Estimated by a model fitted to DFT

1. Sc(0001) on MoB2(01−12) (rhombohedral MoB2 structure): surrogate r2SCAN+rVV10 (remark: this method has passed no lab check, and failed one on pairs that react) interfacial work of separation 4.2 J m⁻²
2. Li(110) on Ta2Si(101) (CuAl2 structure): surrogate r2SCAN+rVV10 (remark: this method has passed no lab check, and failed one on pairs that react) interfacial work of separation 2 J m⁻²
3. HfMo2(110)/La2Zr2O7(110) interface: surrogate r2SCAN+rVV10 (remark: this method failed a lab check: work of separation) interfacial work of separation 1.5 J m⁻²
4. Pm-3m KTaO3(110) on Pm-3m CsPbCl3(110): surrogate r2SCAN+rVV10 interfacial work of separation 0.7 J m⁻²
5. LaZn5(10-10)/Ni2B(110) interface: surrogate r2SCAN+rVV10 interfacial work of separation 3.8 J m⁻²
6. LaSe(100)/CoS2(100) interface: surrogate r2SCAN+rVV10 interfacial work of separation 2 J m⁻²
7. Fm-3m Au(110) on Fm-3m Pt(100): surrogate r2SCAN+rVV10 interfacial work of separation 3.2 J m⁻²
8. NdTe(100)/Ag(110) interface: surrogate r2SCAN+rVV10 interfacial work of separation 1.2 J m⁻²
9. bcc W(110)/Rb2CaH4(001) interface: surrogate r2SCAN+rVV10 (remark: this method failed a lab check: work of separation) interfacial work of separation 0.7 J m⁻²
10. MgB9N(0001)/Tl2O(0001) interface: surrogate r2SCAN+rVV10 interfacial work of separation 0.5 J m⁻²
11. Cu2GeTe3(121)/ZnAl2O4(111) interface: surrogate r2SCAN+rVV10 (remark: this method failed a lab check: work of separation) interfacial work of separation 1.4 J m⁻²
12. SbI3(0001)/RbLuSe2(0001) interface: surrogate r2SCAN+rVV10 interfacial work of separation 0.3 J m⁻²